Estimated by a model fitted to DFT

surrogate HSE06 predicts that copper at an interstitial site complexed with an oxygen self-interstitial in alpha-aluminum oxide (remark: shallow levels aren't counted) has an E(2+/+) - E_VBM of 2.56 eV.

ML-predicted HSE06 gives Ga on Zr's site next to Zr on O's site in monoclinic ZrO2 in P21/c a complex binding energy (> 0 is attractive) for (Ga_Zr–Zr_O)′′′ from Ga_Zr′ + Zr_O′′ of 1.75 eV.

surrogate HSE06 gives Ga on Si's site next to Y on Si's site in α-quartz SiO2 in P3221 (remark: shallow levels aren't counted) an E_CBM - E(−/2−) of 4.08 eV.

surrogate HSE06 gives As on Si's site next to Ta on Ge's site in zinc-blende SiGe in F-43m (an ordered alloy) a complex binding energy (> 0 is attractive) for (As_Si–Ta_Ge)•• from As_Si• + Ta_Ge• of -0.18 eV.

estimated HSE06 predicts that rhenium on the indium site complexed with vanadium at an interstitial site in IGZO (InGaZnO4) in P2/m, monoclinic (compositionally ordered alloy) (remark: shallow levels aren't counted) has an E(3+/2+) - E_VBM of 1.93 eV.

estimated HSE06 gives Ba on Zr's site next to interstitial Co in HfZrO4 in Pc (an ordered alloy) a complex binding energy (> 0 is attractive) for (Ba_Zr–Co_i)•• from Ba_Zr× + Co_i•• of 1.08 eV.

ML-HSE06 predicts that diffusion of the Cu_In-Vac_In complex in indium(III) oxide (In2O3) in Ia-3, cubic (bixbyite, net charge -4) has a migration barrier of 1.82 eV.

ML-estimated r2SCAN gives Bi migration by the vacancy mechanism in SiC in F-43m (3C, on C's site, paired with a vacancy of C, charge -1) a migration barrier of 5.65 eV.

ML-estimated HSE06 gives carbon on the nitrogen site complexed with iron on the boron site in h-boron nitride (remark: shallow levels aren't counted) an E(+/0) - E_VBM of 0.48 eV.

surrogate HSE06 predicts that vanadium at an interstitial site complexed with vanadium at an interstitial site in monoclinic hafnia has a complex binding energy (> 0 is attractive) for (vanadium_i–vanadium_i)••• from vanadium_i• + vanadium_i•• of 0.12 eV.

ML-HSE06 gives aluminum on the lanthanum site complexed with fluorine at an interstitial site in hexagonal lanthana a complex binding energy (> 0 is attractive) for (Al_La–F_i)× from Al_La× + F_i× of 0.38 eV.

ML-HSE06 gives chlorine on the arsenic site complexed with lutetium on the aluminum site in zincblende aluminum arsenide in F-43m, cubic a complex binding energy (> 0 is attractive) for neutral defects of 0.64 eV.

ML-HSE06 predicts that calcium on the yttrium site complexed with sodium at an interstitial site in bixbyite yttria has a complex binding energy (> 0 is attractive) for (Ca_Y–Na_i)• from Ca_Y× + Na_i• of 0.25 eV.

ML-estimated HSE06 predicts that Si on N's site next to Zn on Si's site in β-Si3N4 in P63/m has a complex binding energy (> 0 is attractive) for (Si_N–Zn_Si)••• from Si_N•• + Zn_Si× + h⁺ of 7.02 eV.

ML-predicted HSE06 predicts that Ga on O's site next to Si on Be's site in wurtzite BeO in P63mc has a complex binding energy (> 0 is attractive) for (Ga_O–Si_Be)••• from Ga_O• + Si_Be•• of -0.39 eV.

ML-r2SCAN predicts that W migration by the vacancy mechanism in ZnSe in F-43m (zinc-blende, on Zn's site, paired with a vacancy of Zn, charge +2) has a migration barrier of 2.02 eV.